# Approximate values from a learned model for known or invented materials

We ran ML-r2SCAN+rVV10 on amorphous Ge-Sb-Te (31 at.% Sb and 16 at.% Te, balance Ge) (remark: a learned potential made the glass) and found that its per-atom formation energy is 0.1 eV/atom.
When amorphous Fe-B-Si-Zr (17 at.% B, 14 at.% Si and 2 at.% Zr, balance Fe) is calculated with ML-r2SCAN meta-GGA (remark: a learned potential made the glass), the per-atom formation energy is -0.1 eV/atom.